Predictions of a model fitted to DFT.

## ZrNi3 on Si(111), with segregated Mo
ML-r2SCAN with HSE06 band edges results
remark: this method failed a lab check
electron Schottky barrier: 0.45 eV

## TiGa3/N-terminated diamond(100) metal-semiconductor junction
ML-r2SCAN with HSE06 band edges results
remark: this method failed a lab check
electron Schottky barrier: 3.20 eV

## Ni2In/germanium(111) metal-semiconductor junction
ML-r2SCAN with HSE06 band edges results
remark: this method failed a lab check
electron Schottky barrier: 0.60 eV

## VB2 on AlGaN2(000-1)
ML-r2SCAN with HSE06 band edges results
remark: this method failed a lab check
electron Schottky barrier: 1.65 eV

## NbRh3/zinc sulfide (001) metal-semiconductor junction
ML-r2SCAN with HSE06 band edges results
remark: this method failed a lab check
electron Schottky barrier: 1.10 eV

## Pt3Ga on BeTe(001)
ML-r2SCAN with HSE06 band edges results
remark: this method failed a lab check
electron Schottky barrier: 1.95 eV

## Hf5Si3/silicon(100) metal-semiconductor junction, with segregated Mo
ML-r2SCAN with HSE06 band edges results
remark: this method failed a lab check
electron Schottky barrier: 0.30 eV

## NbPtSi/cadmium selenide (10-10) metal-semiconductor junction
ML-r2SCAN with HSE06 band edges results
remark: this method failed a lab check
electron Schottky barrier: -0.02 eV

## LaS on AlGaN2(000-1)
ML-r2SCAN with HSE06 band edges results
remark: this method failed a lab check
electron Schottky barrier: 2.25 eV

## samarium/c-BN(110) metal-semiconductor junction
ML-r2SCAN with HSE06 band edges results
remark: this method failed a lab check; 4f levels left out
electron Schottky barrier: 2.72 eV

## TaPd3/O-terminated diamond(100) metal-semiconductor junction
ML-r2SCAN with HSE06 band edges results
remark: this method failed a lab check
electron Schottky barrier: 2.93 eV

## palladium monosilicide/gallium nitride (10-10) metal-semiconductor junction
ML-r2SCAN with HSE06 band edges results
remark: this method failed a lab check
electron Schottky barrier: 0.83 eV